compound	symmetry	theory	spectral reflectance R(λ) at 650 nm [%]
GaAg2Sn3Au3	Pn-3, no. 201	ML-r²SCAN	74.9
Al2W	P-3m1, no. 164	ML-r²SCAN	48.0
La5Ru2Ag2	Cmce, no. 64	ML-r²SCAN	59.5
Pt4AuAs	C2/c, no. 15	ML-r²SCAN	60.8
Pd2MgAu2	P4/mbm	ML-r²SCAN	60.6
RbHf2TiN4	R3m, no. 160	ML-r²SCAN	15.7
Ba3Cu2As4	C2/m, no. 12	ML-r2SCAN+rVV10	40.5
Mg2MnNi3	P63/mmc, no. 194	ML-r²SCAN	61.9
LaAg2Zn10	Fmmm, no. 69	ML-r²SCAN	69.7
ZrZn11Al	C2/m	ML-r²SCAN	60.6
ZrIr4Zn2Ga	P4/mmm, no. 123	ML-r²SCAN	47.7
Tb6NiAl2	P-62m, no. 189	ML-r²SCAN	51.1
Y2Mg9GaMo6	P3m1	ML-r²SCAN	57.5
BaCa5AlGe2Rh2Au3	P-62m, no. 189	ML-r²SCAN	51.2
Sb3Zn4Sn2	C2/m	ML-r²SCAN	61.7
CaZnPt2Sb2	Pmc21, no. 26	ML-r²SCAN	49.3
Ba2Al2SiGeAs	I-4, no. 82	ML-r²SCAN	38.9
CoAgSb4Pt3Au3	P-6m2, no. 187	ML-r2SCAN+rVV10	60.9
Sc4Pt2RhIn	P42/nmc, no. 137	ML-r²SCAN	48.5
Ta2BBi	Ibca	ML-r²SCAN	52.1
Ba2Pd4InSr3	P-4m2, no. 115	ML-r²SCAN	55.0
MnNi6Rh2	C2/m, no. 12	ML-r²SCAN	67.8
CaNi3Ir4N4	P-6m2, no. 187	ML-r²SCAN	56.0
Ca2Ti3Nb3Ni12P14	Pmmn, no. 59	ML-r²SCAN	49.5